These calculated values have been blurred a little, so none is exact.

In the case of the O–O complex (Oᵢ–Oᵢ) in monoclinic ZrO₂ (remark: O_i–O_i(0) is lower with its parts further apart), the pair binding energy (neutral defects, positive = bound) from approximate HSE06 is about -0.32 eV.
If you need the pair binding energy (neutral defects, positive = bound) for the Cu–La complex (Cuᵢ–La(Al)) in α-Al₂O₃, approximate HSE06 gives about 0.6 eV.
With approximate HSE06, the pair binding energy (neutral defects, positive = bound) for Ga on Hf's site next to Ti on Hf's site in HfZrO4 (Pc, an ordered alloy) is 0.07 eV.
The approximate HSE06 prediction for the pair binding energy (neutral defects, positive = bound) of the vacancy–Cl complex (Va(Te)–Cl(Te)) in zinc-blende CdTe (F-43m) (remark: the host may rearrange around Cl_Te–v_Te(+1)) is about 0.1 eV.
Checked the approximate HSE06 pair binding energy (neutral defects, positive = bound) for the W–Mg complex (W(Hf)–Mg(Hf)) in hafnium zirconium oxide (HfZrO₄) (Pc, compositionally ordered alloy) (remark: the host may rearrange around Mg_Hf(0)) and got about 5.54 eV.
For the pair binding energy (neutral defects, positive = bound) of the Zn–W complex (Zn(In)–W(In)) in bixbyite In₂O₃ (Ia-3), approximate HSE06 yields 3.22 eV.
Entry for Cl on Te's site next to a vacancy of Te in ZnTe (F-43m) (remark: Cl_Te–v_Te(0) can rearrange into a lower defect; the host may rearrange around Cl_Te–v_Te(0); v_Te can rearrange into a lower defect): approximate HSE06 pair binding energy (neutral defects, positive = bound) = 1.19 eV.
Here the pair binding energy (neutral defects, positive = bound) for the C–As complex (C(As)–As(B)) in cubic BAs (F-43m) (remark: As_B–C_As(0) can rearrange into a lower defect; As_B–C_As can rearrange into a lower defect) is given by approximate HSE06 as 3.01 eV.
With approximate HSE06, the pair binding energy (neutral defects, positive = bound) for Ge on Zr's site next to interstitial F in monoclinic ZrO2 (P21/c) (remark: Ge_Zr–F_i can rearrange into a lower defect; the host may rearrange around F_i(0); F_i can rearrange into a lower defect) is about 0.35 eV.
Approximate HSE06 | the Y–Si complex (Y(Ge)–Si(Ge)) in alpha-quartz GeO₂ (remark: Si_Ge–Y_Ge can rearrange into a lower defect; Y_Ge can rearrange into a lower defect) | pair binding energy (neutral defects, positive = bound) | 0.29 eV
Here the pair binding energy (neutral defects, positive = bound) for the Na–Al complex (Na(Sr)–Al(Ti)) in tetragonal SrTiO₃ (remark: sensitive to the host's soft mode; the perfect host can distort, which the reference lacks; the host may rearrange around Al_Ti–Na_Sr(0)) is given by approximate HSE06 as about 1.11 eV.
For the pair binding energy (neutral defects, positive = bound) for the Sn–Si complex (Sn(Ga)–Si(Ga)) in ZB GaAs, the approximate HSE06 value is 0.19 eV.
Result for the Mg–Mg complex (Mg(Al)–Mg(Al)) in α-Al₂O₃, approximate HSE06 level, pair binding energy (neutral defects, positive = bound): about 0.50 eV.
